Surrogate-model predictions for known or invented materials (not first-principles results):

formula; symmetry; case; theory; remark; ionization potential [eV]
PuNpRb2Se4; #10; (001) slab, from the bulk band edges; ML-DFT-HSE06; -; 2.1
SmAg3Se3; R-3; (0001) surface, from the bulk band edges; ML-DFT-r2SCAN; 4f levels left out; 5.6
tin tungstate (SnWO4); #52; (110) slab, from the bulk band edges; ML-DFT-r2SCAN; -; 6.0
sodium tetrabromoaluminate (NaAlBr4); #14; (001) slab, from the bulk band edges; ML-DFT-r2SCAN; -; 7.7
WPb3O6; #14; (010) slab, from the bulk band edges; ML-DFT-r2SCAN; -; 5.8
NbCs2F7; #15; (001) slab, from the bulk band edges; ML-DFT-HSE06; -; 9.4
copper selenate (CuSeO4); #2; (131) slab, from the bulk band edges; ML-DFT-HSE06; -; 9.1
CoPdMgF6; #163; (10-10) slab, from the bulk band edges; ML-r2SCAN+U; -; 6.6
C12H6O4S2; #14; (100) slab, from the bulk band edges; ML-DFT-HSE06; -; 5.7
GaCoLa3S7; #173; (10-10) slab, from the bulk band edges; ML-DFT-HSE06; -; 6.1
V3LaBaSO13; #6; (10-2) slab, from the bulk band edges; ML-DFT-HSE06; -; 8.7
CuYSrS3; #11; (001) slab, from the bulk band edges; ML-r2SCAN+rVV10; -; 4.8
CH5B9Br5K; #129; (100) slab, from the bulk band edges; ML-r2SCAN+rVV10; -; 6.6
GaSr2LiS4; #11; (101) slab, from the bulk band edges; ML-DFT-HSE06; -; 5.2
Cd3MgY8Se16; #115; (112) slab, from the bulk band edges; ML-r2SCAN+rVV10; -; 5.8
ZrMgSe3; #161; (11-20) slab, from the bulk band edges; ML-DFT-HSE06; -; 6.4
Sc8SrNa8Ba7Te24; #63; (010) slab, from the bulk band edges; ML-DFT-HSE06; -; 4.2
BaCuS2O6; #15; (010) slab, from the bulk band edges; ML-DFT-r2SCAN; -; 6.0
U2Tl8SnSe12; P3121; (10-10) surface, from the bulk band edges; ML-r2SCAN+rVV10; -; 5.0
Mo2CaK2O8; #166; (0001) slab, from the bulk band edges; ML-DFT-r2SCAN; -; 6.0
FeMnPr2O6; #148; (10-14) slab, from the bulk band edges; ML-r2SCAN+U; 4f levels left out; 5.2
C23H38N2O; C2; (20-1) surface, from the bulk band edges; ML-DFT-HSE06; -; 5.4
Al3Ga5As8; #81; (001) slab, from the bulk band edges; ML-DFT-HSE06; -; 5.3
YBaTlSi3O9; #2; (001) slab, from the bulk band edges; ML-DFT-r2SCAN; -; 5.9